Estimates, from a fitted model

For each compound: ML-estimated band gap [electron volts]; ML-estimated compression modulus [GPa]; ML-estimated thermal conductivity [W/(m K)]
K0.85Rb0.15Cl is 8.18 17.9 2.97
CsLaSnS4 (P212121) is 2.98 21.3 0.79
Zn0.48Mg0.52WO4 is 4.04 159 2.99
YLiSe2 is 2.86 42.3 2.56
CdAg2S2 is 1.47 64 0.57
Sr0.4Ca0.6Zn2N2 is 1.78 123 5.1
NdSI (neodymium sulfide iodide) is 3.07 33.1 1.06
Al3InTeH6C2 is 2.83 21.2 3.15